Machine-learning estimates for known or invented materials (not calculations)

Crystal, Space group, System, Method, Remark, Result
monoclinic Cl₃Dy₂N, "Cm, no. 8", -, ML-r2SCAN and r2SCAN+rVV10, -, electronic permittivity 3.99
monoclinic Er₂O₁₄PoSrTe₄, "C2/c, no. 15", "Er vacancy (Vac_Er) diffusion, ion charge: 3, path: the easiest", ML-HSE06 on a learned potential's paths, -, migration barrier 2.42 eV
monoclinic CaS₆Sr₅, "C2/m, no. 12", -, ML-DFT-r2SCAN, -, hole mass 0.93 m_e
Pm-3m BaZrO3(100) on I-42d CuInSe2(110), -, -, ML-r2SCAN+rVV10 with HSE06 band edges, -, valence offset (film less substrate) -2.09 eV
Al₀.₁₂₅Ga₀.₈₇₅As₀.₈₁₂₅Sb₀.₁₈₇₅–ZnMgSe (56.25% Zn) heterointerface on InP(001), -, -, ML-HSE06 + spin-orbit coupling, this method failed a lab check, electron barrier from the first layer into the second 0.35 eV
La2CuSbSe5, Ima2, -, ML-r2SCAN+rVV10, -, shear modulus 29.3 GPa
amorphous (SiO₂)₀.₄₄₇(ZrO₂)₀.₃₁₉(HfO₂)₀.₁₇(B₂O₃)₀.₀₆₄, -, -, ML-r2SCAN with HSE06's shift, a learned potential made the glass; this method failed a lab check, estimated Tauc gap 5.66 eV
VPd2 on α-Ga2O3(0001), -, -, ML-r2SCAN with HSE06 band edges, this method failed a lab check, electron barrier 0.83 eV
amorphous W58P14Cu12Si16, -, -, ML-DFT-r2SCAN, a learned potential made the glass, formation energy 0.13 eV/atom
TiN(001) on TiAl-ended Ti3AlN(111) (antiperovskite structure), -, -, ML-r2SCAN+rVV10, this method failed a lab check, work of separation 2.79 J/m²
Mg3SeTe2, P-3m1, interstitial Se, ML-DD-RSH-CAM, further charges may be stable, transition level above valence band (+1/0) 0.28 eV
trigonal Ba₃₅O₃₆Zn, "P3m1, no. 156", (10-10) face, ML-DFT-r2SCAN, -, ionization energy 2.87 eV
KTiW2Co6N12, P-62m, (11-21) surface, an ML model of the study of adsorption in HSE06 (starting from r2SCAN's structures), -, adsorption energy of F by HSE06 -0.62 eV
Ge(SO3)2, Pa-3, "As on O's site, in the growth that favours it most", ML-r2SCAN with HSE06 band edges, further charges may be stable, formation energy with Fermi level in mid gap 4.34 eV
Al3Sc(111) on Sn-ended Zr2SnC(0001) (211 MAX structure), -, -, ML-r2SCAN+rVV10, this method failed a lab check, work of separation 2.05 J/m²
SrCaCdO2Br2, Cm, -, ML-DFT-r2SCAN, -, mean electron effective mass 0.40 m_e
monoclinic BrGe₁₆H₁₇O₄, "C2, no. 5", -, ML-DFT-HSE06, -, estimated band gap 2.62 eV
amorphous (In₂O₃)₀.₅₇₅(HfO₂)₀.₃₆₂(SiO₂)₀.₀₆₃, -, -, ML-r2SCAN+rVV10, a learned potential made the glass, density 7.33 g/cm³
TaO, P-6m2, (10-12) surface, an ML model of the study of adsorption in HSE06+D4 (starting from r2SCAN's structures), -, adsorption energy of OH by HSE06+D4 -1.97 eV
amorphous Al50Si41Y9 oxynitride with 5% N, -, -, ML-DFT-r2SCAN, a learned potential made the glass, estimated gap with tail states 4.00 eV
tetragonal As₄In₃Se₂V₃, "I-4m2, no. 119", -, ML-DFT-r2SCAN, -, phonon-limited resistivity at 300 K 114 μΩ cm
"PtGa2 on Si(110), with segregated Be", -, -, ML-DFT-r2SCAN, -, interface energy 0.74 J/m²
rhombohedral Al₂LiO₈V₃, "R-3m, no. 166", -, ML-r2SCAN+U and HSE06, -, static dielectric constant 11.0
amorphous Al49Mo29Hf22 oxide, -, -, ML-r2SCAN+rVV10, a learned potential made the glass, Young's modulus 107 GPa